Estimated by a model fitted to DFT

We ran surrogate r²SCAN+rVV10 on Ni3Se2 (10-11) with a Sn (110) overlayer and found that its ideal work of separation is 1.21 J m-2.
When P-3m1 SiTe2(0001) on P212121 GeF2(101) is calculated with surrogate r²SCAN+rVV10 (remark: this method failed a lab check: work of separation), the ideal work of separation is 0.18 J m-2.
When R-3m MoB2(01-12) on Fm-3m LiH(100) is calculated with surrogate r²SCAN+rVV10 (remark: this method failed a lab check: work of separation), the ideal work of separation is 1.76 J m-2.
When Al3Sc (111) on top of ReB2 (11−20) (rhenium diboride type) is calculated with surrogate r²SCAN+rVV10 (remark: this method has passed no lab check, and failed one on pairs that react), the ideal work of separation is 3.89 J m-2.
When tetragonal GeO2 (110) with a ZrTe3 (001) overlayer is calculated with surrogate r²SCAN+rVV10 (remark: this method failed a lab check: work of separation), the ideal work of separation is 0.33 J m-2.
We ran surrogate r²SCAN+rVV10 on TiO2 (110) (P42/mnm) with a KLaS2 (10-14) overlayer and found that its ideal work of separation is 0.63 J m-2.
When RuAl (110) on top of LaInO3 (001) (orthorhombic perovskite type) is calculated with surrogate r²SCAN+rVV10 (remark: this method failed a lab check: a work of adhesion's change between two substrates), the ideal work of separation is 2.22 J m-2.
When MoP (10-10) with a RuAl (110) overlayer is calculated with surrogate r²SCAN+rVV10, the ideal work of separation is 3.73 J m-2.
When P63/mmc Cr2AlC(0001) on P4/mmm MnPt(001) is calculated with surrogate r²SCAN+rVV10, the ideal work of separation is 5.1 J m-2.
When Ge (111) with a BaAgP (0001) overlayer is calculated with surrogate r²SCAN+rVV10, the ideal work of separation is 0.78 J m-2.
We ran surrogate r²SCAN+rVV10 on Fm-3m Th(100) on Fm-3m YH2(110) and found that its ideal work of separation is 1.9 J m-2.
When Pb(001) on C-ended Ti3AlC(111) (antiperovskite structure) is calculated with surrogate r²SCAN+rVV10 (remark: this method has passed no lab check, and failed one on pairs that react), the ideal work of separation is 1.68 J m-2.
We ran surrogate r²SCAN+rVV10 on Gd3NbO7 (111) with a hexagonal C (0001) overlayer (remark: this method failed a lab check: work of separation) and found that its ideal work of separation is 0.65 J m-2.
When P2O5 (100) with a LiTl (110) overlayer is calculated with surrogate r²SCAN+rVV10 (remark: this method failed a lab check: work of separation), the ideal work of separation is 0.93 J m-2.
When Pm-3n Nb3Sn(110) on Pbcn BiVO4(010) is calculated with surrogate r²SCAN+rVV10 (remark: this method failed a lab check: work of separation), the ideal work of separation is 2.59 J m-2.
We ran surrogate r²SCAN+rVV10 on Pnma ZrPtGe(001) on R-3m YOF(01-12) (remark: this method failed a lab check: work of separation) and found that its ideal work of separation is 1.57 J m-2.
When BaMg2P2 (0001) with a DyH2 (111) overlayer is calculated with surrogate r²SCAN+rVV10 (remark: this method failed a lab check: work of separation), the ideal work of separation is 0.94 J m-2.
We ran surrogate r²SCAN+rVV10 on BaMg2Bi2 (0001) with a trigonal GeO2 (10-10) overlayer and found that its ideal work of separation is 2.14 J m-2.
We ran surrogate r²SCAN+rVV10 on P4/mmm TiAl(001) on Fd-3m Si(111) (remark: this method failed a lab check: work of separation) and found that its ideal work of separation is 3.98 J m-2.
When tetragonal BaTiO3 (100) with an Y2C3 (110) overlayer is calculated with surrogate r²SCAN+rVV10 (remark: this method failed a lab check: work of separation), the ideal work of separation is 3.02 J m-2.
When AlInP2 (001) [zincblende (100)] with a Co2MnGa (100) overlayer is calculated with surrogate r²SCAN+rVV10 (remark: this method failed a lab check: work of separation), the ideal work of separation is 2.31 J m-2.
We ran surrogate r²SCAN+rVV10 on TiAl (101) on top of B-terminated TaB2 (0001) (aluminium diboride type) (remark: this method has passed no lab check, and failed one on pairs that react) and found that its ideal work of separation is 4.16 J m-2.
When I4/mmm Ca4As2O(001) on R-3m CuGaO2(01-12) is calculated with surrogate r²SCAN+rVV10, the ideal work of separation is 0.98 J m-2.
When ScAlO3 (100) with a Mo3Si (100) overlayer is calculated with surrogate r²SCAN+rVV10 (remark: this method failed a lab check: work of separation), the ideal work of separation is 1.85 J m-2.